Approximate values from a learned model:

With ML-r²SCAN, we obtain for a TaMn gate electrode on a-HfO2 (remark: a learned potential made the glass) an unrelaxed W_ad of 3.23 J/m2. With ML-r²SCAN, we obtain for a HfNi gate electrode on a-HfSiO4 (remark: a learned potential made the glass) an unrelaxed W_ad of 2.47 J/m2. Calculations on a Zr3Ba gate electrode on a-HfO2 with ML-r²SCAN (remark: a learned potential made the glass) yield an unrelaxed W_ad of 2.48 J/m2. With ML-r²SCAN, we obtain for AuMo on amorphous Al2O3 (remark: a learned potential made the glass) an unrelaxed W_ad of 0.87 J/m2. Calculations on a Mo3Be gate electrode on a-Al2O3 with ML-r²SCAN (remark: a learned potential made the glass) yield an unrelaxed W_ad of 2.33 J/m2. Calculations on Hf3Ta on amorphous HfO2 with ML-r²SCAN (remark: a learned potential made the glass) yield an unrelaxed W_ad of 3.91 J/m2. Calculations on a largely disordered La3Cr gate electrode on a-ZrO2, with 7 O/nm² at the interface with ML-r²SCAN (remark: a learned potential made the glass) yield an unrelaxed W_ad of 3.97 J/m2. Calculations on a Co3W gate electrode on a-ZrO2 with ML-r²SCAN (remark: a learned potential made the glass) yield an unrelaxed W_ad of 2.37 J/m2. With ML-r²SCAN, we obtain for a Sr3Cr gate electrode on a-ZrO2 (remark: a learned potential made the glass) an unrelaxed W_ad of 3.23 J/m2. With ML-r²SCAN, we obtain for Tc3Ti on amorphous Al2O3 with 2 O/nm² between them (remark: a learned potential made the glass) an unrelaxed W_ad of 2.51 J/m2. With ML-r²SCAN, we obtain for CrNb on amorphous HfO2 (remark: a learned potential made the glass) an unrelaxed W_ad of 3.00 J/m2. Calculations on a Pb3Rh gate electrode on a-ZrO2 with ML-r²SCAN (remark: a learned potential made the glass) yield an unrelaxed W_ad of 0.20 J/m2. Calculations on a largely disordered Ba3Ir gate electrode on a-ZrO2, with 7 O/nm² at the interface with ML-r²SCAN (remark: a learned potential made the glass) yield an unrelaxed W_ad of 2.92 J/m2. Calculations on LaTi on amorphous ZrO2 with ML-r²SCAN (remark: a learned potential made the glass) yield an unrelaxed W_ad of 3.83 J/m2. Calculations on a Co3Ga gate electrode on a-HfO2 with ML-r²SCAN (remark: a learned potential made the glass) yield an unrelaxed W_ad of 1.30 J/m2. With ML-r²SCAN, we obtain for crystalline RuAlN2 on amorphous SiO2 (remark: a learned potential made the glass) an unrelaxed W_ad of 1.24 J/m2. With ML-r²SCAN, we obtain for a largely disordered HfRu gate electrode on a-Al2O3, with 7 O/nm² at the interface (remark: a learned potential made the glass) an unrelaxed W_ad of 3.36 J/m2. Calculations on a Tl3Ni gate electrode on a-HfO2 with ML-r²SCAN (remark: a learned potential made the glass) yield an unrelaxed W_ad of 0.33 J/m2. Calculations on largely disordered PtHf on amorphous HfO2 with ML-r²SCAN (remark: a learned potential made the glass) yield an unrelaxed W_ad of 4.08 J/m2. Calculations on crystalline TiZrN2 on amorphous HfSiO4 with 7 O/nm² between them with ML-r²SCAN (remark: a learned potential made the glass) yield an unrelaxed W_ad of 3.14 J/m2. Calculations on crystalline Mo3TiC4 on amorphous ZrO2 with 7 O/nm² between them with ML-r²SCAN (remark: a learned potential made the glass) yield an unrelaxed W_ad of 3.03 J/m2. Calculations on a Nb3Re gate electrode on a-ZrO2 with ML-r²SCAN (remark: a learned potential made the glass) yield an unrelaxed W_ad of 3.36 J/m2. With ML-r²SCAN, we obtain for a largely disordered Pb gate electrode on a-HfSiO4, with 2 O/nm² at the interface (remark: a learned potential made the glass) an unrelaxed W_ad of 1.25 J/m2. With ML-r²SCAN, we obtain for an IrW gate electrode on a-ZrO2, with 7 O/nm² at the interface (remark: a learned potential made the glass) an unrelaxed W_ad of 2.72 J/m2. With ML-r²SCAN, we obtain for a crystalline Ta3MoN4 gate electrode on a-HfO2 (remark: a learned potential made the glass) an unrelaxed W_ad of 1.33 J/m2. With ML-r²SCAN, we obtain for a HfW gate electrode on a-HfO2, with 7 O/nm² at the interface (remark: a learned potential made the glass) an unrelaxed W_ad of 3.44 J/m2. Calculations on a ZrCu gate electrode on a-ZrO2 with ML-r²SCAN (remark: a learned potential made the glass) yield an unrelaxed W_ad of 3.70 J/m2. Calculations on a RhV gate electrode on a-HfO2 with ML-r²SCAN (remark: a learned potential made the glass) yield an unrelaxed W_ad of 2.76 J/m2. Calculations on crystalline Ti3ZrN4 on amorphous HfO2 with 7 O/nm² between them with ML-r²SCAN (remark: a learned potential made the glass) yield an unrelaxed W_ad of 4.63 J/m2. Calculations on GaNb on amorphous SiO2 with ML-r²SCAN (remark: a learned potential made the glass) yield an unrelaxed W_ad of 0.35 J/m2. Calculations on a La3Hf gate electrode on a-HfO2 with ML-r²SCAN (remark: a learned potential made the glass) yield an unrelaxed W_ad of 3.17 J/m2. With ML-r²SCAN, we obtain for a Cd3Ru gate electrode on a-Al2O3, with 4.5 O/nm² at the interface (remark: a learned potential made the glass) an unrelaxed W_ad of 2.28 J/m2.